Eu3Rh2H12 (P-3m1) | ML-DFT-r2SCAN | m$_{e}$* 0.88 m₀
orthorhombic Cu$_{3}$BiFr$_{2}$F$_{11}$ (P2$_{1}$2$_{1}$2$_{1}$) | ML-r2SCAN+U | m$_{e}$* 14.1 m₀
monoclinic VInO$_{3}$ (P2/c) | ML-r2SCAN+U | m$_{e}$* 3.2 m₀
rhombohedral VNa$_{3}$O$_{3}$S (R3c) | ML-DFT-r2SCAN | m$_{e}$* 9.3 m₀
monoclinic Bi$_{2}$ClF$_{5}$ (P2$_{1}$/m) | ML-r2SCAN+rVV10 | m$_{e}$* 0.94 m₀
triclinic C$_{12}$H$_{16}$Bi$_{6}$NiO$_{2}$W$_{2}$ (P-1) | ML-r2SCAN+rVV10 | m$_{e}$* 1.06 m₀
tetragonal RhLiKF$_{5}$ (P4/mmm) | ML-DFT-r2SCAN | m$_{e}$* 2.00 m₀
MgSr2Al2As4 (C2/m) | ML-r2SCAN+rVV10 | m$_{e}$* 0.33 m₀
hexagonal W$_{2}$TaRbSe$_{6}$ (P-62m) | ML-r2SCAN+rVV10 | m$_{e}$* 0.92 m₀
trigonal WCeF$_{6}$ (P312) | ML-r2SCAN+U | m$_{e}$* 44 m₀
cubic HgCdMgRbBr$_{2}$F$_{5}$ (P-43n) | ML-r2SCAN+rVV10 | m$_{e}$* 0.46 m₀
orthorhombic Ga$_{2}$Cd$_{3}$As$_{2}$Se$_{2}$S (Imm2) | ML-r2SCAN+rVV10 | m$_{e}$* 0.086 m₀
tetragonal Mg$_{4}$RbAsP$_{2}$ (P4/mmm) | ML-r2SCAN+rVV10 | m$_{e}$* 0.37 m₀
cubic OsNa$_{2}$F$_{7}$ (Fd-3m) | ML-r2SCAN+rVV10 | m$_{e}$* 15.6 m₀
triclinic ZnP$_{4}$O$_{11}$ (P-1) | ML-DFT-r2SCAN | m$_{e}$* 0.56 m₀
monoclinic Nb$_{3}$Ba$_{4}$F$_{20}$ (Cc) | ML-DFT-r2SCAN | m$_{e}$* 24.3 m₀
triclinic C$_{18}$H$_{14}$F$_{4}$Te$_{2}$S$_{2}$ (P-1) | ML-r2SCAN+rVV10 | m$_{e}$* 3.1 m₀
NaNp4O12 (Pca21) | ML-DFT-r2SCAN | m$_{e}$* 6.4 m₀
rhombohedral SnInTlCl$_{6}$ (R3m) | ML-r2SCAN+rVV10 | m$_{e}$* 1.12 m₀
monoclinic CuF$_{2}$·2H$_{2}$O (C2/m) | ML-r2SCAN+U | m$_{e}$* 24.3 m₀
triclinic Co$_{2}$BiYSe$_{5}$ (P1) | ML-HSE06 with spin-orbit coupling where it matters | m$_{e}$* 1.42 m₀
trigonal SnBaTeO$_{6}$ (P-31c) | ML-DFT-r2SCAN | m$_{e}$* 0.47 m₀
triclinic Ti$_{4}$ThPo$_{3}$O$_{16}$ (P1) | ML-DFT-r2SCAN | m$_{e}$* 2.8 m₀
In2Nb3F9 (C2/m) | ML-DFT-r2SCAN | m$_{e}$* 9.6 m₀
monoclinic Y$_{3}$K$_{4}$S$_{14}$ (C2/c) | ML-DFT-r2SCAN | m$_{e}$* 2.01 m₀
Mg8CrMo7F64 (I41/amd) | ML-r2SCAN+rVV10 | m$_{e}$* 19.7 m₀
hexagonal LuGd$_{3}$CaSi$_{3}$O$_{13}$ (P6$_{3}$) | ML-DFT-r2SCAN | m$_{e}$* 23.1 m₀
K3SmGa3P12S12I (P6322) | ML-DFT-r2SCAN | m$_{e}$* 3.0 m₀
monoclinic Li$_{4}$Sb$_{3}$AsSe$_{8}$ (Cc) | ML-HSE06 with spin-orbit coupling where it matters | m$_{e}$* 0.59 m₀
cubic In$_{5}$Er$_{3}$O$_{12}$ (Ia-3d) | ML-r2SCAN, without spin-orbit coupling, over all directions | m$_{e}$* 0.30 m₀
RbAlI4 (Pnma) | ML-r2SCAN+rVV10 | m$_{e}$* 0.82 m₀
monoclinic C$_{5}$H$_{4}$CaN$_{2}$O$_{5}$ (P2$_{1}$/c) | ML-r2SCAN+rVV10 | m$_{e}$* 6.0 m₀